In place of calculations or measurements, all entries below give a machine-learned model's estimate of what the named method would yield. Some random noise has been added.

ML-estimated HSE06 | Pd on Mo's site next to interstitial Pd in 2H-MoS2 (P63/mmc) | binding energy (positive if they attract) (between neutral defects) | 1.54 eV
With the ML-estimated HSE06 functional, the E<sub>bind</sub> for neutral defects (energy released on pairing) for a Ni–Fe defect pair (Ni<sub>La</sub>–Fe<sub>i</sub>) in hexagonal lanthanum oxide works out to about 2.6 eV.
We consider O-site Cl next to La-site Cr in hexagonal lanthanum sesquioxide (P-3m1), for which the ML-estimated HSE06 binding energy (positive if they attract) (between neutral defects) is 1.17 eV.
If ML-estimated HSE06 is used for a complex of manganese at an interstitial site and ruthenium at an interstitial site in 4H-carborundum, the resulting association energy (neutral pair from neutral constituents, positive if bound) is 2.0 eV.
In the ML-estimated HSE06 description of a vacancy of Te next to Ti on Zn's site in ZnTe (F-43m), the binding energy (positive if they attract) (between neutral defects) is about 1.05 eV.
Here the pairing energy (positive = bound) for neutral pair from neutral constituents for a N-for-O substitution next to a N-for-O substitution in hafnium dioxide (HfO2) (Pca2_1, orthorhombic) is given by ML-estimated HSE06 as about -0.08 eV.
Our ML-estimated HSE06 estimate of the pair binding energy (neutral defects, isolated defects minus complex) for a complex of In-site P and a Mn interstitial (P_In–Mn_i) in CuAu-I ordered InGaAs2 (ordered mixed crystal) is about 1.8 eV.
The ML-estimated HSE06 value of the association energy (energy released on pairing) for neutral defects for N-site Bi complexed with N-site H in h-BN is 3.4 eV.
Within the ML-estimated HSE06 approximation, the association energy (neutral defects, isolated defects minus complex) for the V_Si-Ni_i complex in HfSiO4 (I4_1/amd, tetragonal) takes the value 9.9 eV.
The ML-estimated HSE06 prediction for the association energy (neutral defects, isolated defects minus complex) of a F–vacancy defect pair (F_O–Va_O) in rhombohedral LaAlO3 (R-3c) is -0.3 eV.
Entry for a P vacancy adjacent to the O interstitial in InP: ML-estimated HSE06 binding energy (positive if they attract) (between neutral defects) = about 3.0 eV.
System: a complex of a gallium-for-silicon substitution and a hafnium-site vacancy (Ga_Si–V_Hf) in HfO4Si (I41/amd, #141); functional: ML-estimated HSE06; binding energy Eb (positive means attraction) for neutral defects: about 0.04 eV.
With the ML-estimated HSE06 functional, the binding energy E_b (isolated defects minus complex) for neutral pair from neutral constituents for Cl on O's site next to interstitial C in rutile GeO2 (P42/mnm) works out to 0.7 eV.
Method: ML-estimated HSE06; property: pair binding energy (neutral defects, energy released on pairing); structure: a Li-for-Zr substitution paired with an O monovacancy in HZO (HfZrO4) (Pc, alloy with ordered site occupancy); value: 7.2 eV.
In this work, the E_bind (neutral pair from neutral constituents, > 0 is attractive) for the (Sc_i–Na_i) defect complex in GaSb at the ML-estimated HSE06 level is 1.0 eV.
The binding energy Eb (> 0 is attractive) for neutral pair from neutral constituents that ML-estimated HSE06 assigns to Ga on Zr's site next to interstitial Ni in monoclinic ZrO2 (P21/c) is about 4.7 eV.
